At the ML-hybrid DFT (HSE06) level, MgZnGe2As4 (#82) shows a refractive index n of 3.28.